Output of a DFT surrogate for known or invented materials (not simulated directly).

With ML-r2SCAN+rVV10, we obtain for melt-quenched amorphous Sr–Al–Y–O (22.2 at.% Sr, 13.3 at.% Al, 8.9 at.% Y and 55.6 at.% O) (remark: a learned potential made the glass) a mass density of 4.24 g/cc.
Calculations on melt-quenched amorphous SbTeSe (atomic ratio Sb:Te:Se = 13:70:17) with ML-r2SCAN+rVV10 (remark: a learned potential made the glass) yield a mass density of 5.65 g/cc.
Calculations on melt-quenched amorphous Sn–Ga–Al–Si–O (18.6 at.% Sn, 11.4 at.% Ga, 3.2 at.% Al, 2.5 at.% Si and 64.2 at.% O) with ML-r2SCAN+rVV10 (remark: a learned potential made the glass) yield a mass density of 5.71 g/cc.
With ML-r2SCAN, we obtain for melt-quenched amorphous ZrGaBP (atomic ratio Zr:Ga:B:P = 36:9:12:43) (remark: a learned potential made the glass) a mass density of 5.13 g/cc.
Calculations on melt-quenched amorphous GeTe (atomic ratio Ge:Te = 12:88) with ML-r2SCAN+rVV10 (remark: a learned potential made the glass) yield a mass density of 5.57 g/cc.
With ML-r2SCAN+rVV10, we obtain for melt-quenched amorphous AsTeSe (atomic ratio As:Te:Se = 23:30:47) (remark: a learned potential made the glass) a mass density of 4.88 g/cc.
With ML-r2SCAN+rVV10, we obtain for amorphous Ti52Bi27Mo13Hf8 oxide (remark: a learned potential made the glass) a mass density of 6.15 g/cc.
With ML-r2SCAN, we obtain for melt-quenched amorphous CoNbSi (atomic ratio Co:Nb:Si = 35:13:52) (remark: a learned potential made the glass) a mass density of 6.37 g/cc.